Hf4Al2Cu12Ag3Sn9 in P321 by ML-r2SCAN -> enthalpy of formation -0.14 eV atom⁻¹
NiP3/In2AsP (001) by ML-r2SCAN with HSE06 band edges (remark: this method failed a lab check) -> electron barrier height -0.03 eV
RbSmCdSe3 in Cmcm, at 300 K by ML-r2SCAN+rVV10 -> lattice thermal conductivity κ_pure of isotopically pure material 1.16 W m-1 K-1
YNbO4 in Cmcm, (112) surface, from the bulk band edges by ML-r2SCAN -> ionization energy 7.38 eV
crystalline MoSiC2 on amorphous HfO2 by ML-r2SCAN (remark: a learned potential made the glass; this method failed a lab check) -> gate electrode EWF 4.26 eV
LiAl7O2N6 in P2_1/m by ML-r2SCAN -> predicted energy band gap 4.42 eV
CaZnP2O7 in P2_1/c by ML-r2SCAN+U and HSE06 -> high-frequency dielectric constant ε∞ 2.69
Ge (100) (Fd-3m)/La2Zr2O7 (110) (Fd-3m) heterojunction by ML-r2SCAN+rVV10 with HSE06 band edges -> hole barrier from the film into the substrate 3.74 eV
Ni3Sn4/In2AsP (001) by ML-r2SCAN with HSE06 band edges (remark: this method failed a lab check) -> electron barrier height 0.03 eV
β-Al1.5In0.5O3/β-Al1.5Ga0.5O3 on β-Al1.25In0.25Ga0.5O3(−201) by an ML model of a dielectric-dependent hybrid with spin–orbit coupling (remark: this method failed a lab check) -> hole barrier from the first layer into the second layer 0.39 eV
Sr0.5Ca0.5SnO3/SrSnO3 heterostructure on LaInO3(001) by an ML model of a dielectric-dependent hybrid with spin–orbit coupling (remark: this method failed a lab check) -> electron barrier from the first layer into the second layer -0.14 eV
I4/mcm W5Si3(110) on P63mc GaN(11-20) by ML-r2SCAN+rVV10 with HSE06 band edges (remark: this method failed a lab check) -> electron barrier height 0.91 eV
Mg2MnB6 in I422, neutral Mg vacancy, Mg-rich by ML-r2SCAN -> ΔEf 2.05 eV
V3Sb2TeP2O14 in Pna2_1 by ML-r2SCAN -> incompressibility 63 GPa
RuTeBr6 in P2/c by ML-r2SCAN+rVV10 -> predicted energy band gap 1.18 eV
SrBi2Te4 in C2/c by ML-HSE06+D3 -> predicted energy band gap 1.22 eV
amorphous HfTiZrOx (Hf:Ti:Zr = 76:14:10) by ML-r2SCAN with HSE06's shift (remark: a learned potential made the glass; this method failed a lab check) -> predicted optical band gap (Tauc) 4.38 eV
a-Tb0.8Ga0.2O1.1 in contact with InGaAs2 by ML-r2SCAN with hybrid band edges (remark: a learned potential made the glass; this method failed a lab check; 4f levels left out) -> conduction band offset (insulator relative to the semiconductor) 2.17 eV
NpPO4 in P2_1/c by ML-HSE06 -> predicted energy band gap 4.08 eV
amorphous Te0.62Zr0.22Nb0.16O2.08 by ML-r2SCAN+rVV10 (remark: a learned potential made the glass) -> Young's modulus (Y) 57 GPa
C11H9NO2Se in P-1, Cl on O's site by ML-r2SCAN with HSE06 band edges (remark: further charges may be stable) -> (+1/0) donor level above the valence band 1.22 eV
a-Hf0.6Si0.4O1.71N0.19 in contact with GaN by ML-r2SCAN with hybrid band edges (remark: a learned potential made the glass; this method failed a lab check) -> conduction band offset (insulator relative to the semiconductor) 2.43 eV
Ba3Pd4Bi2Sb2 in P-3m1 by ML-r2SCAN+rVV10 -> enthalpy of formation -0.81 eV atom⁻¹
Ba6GeP7PbN9 in P-1 by ML-HSE06 -> predicted energy band gap 1.95 eV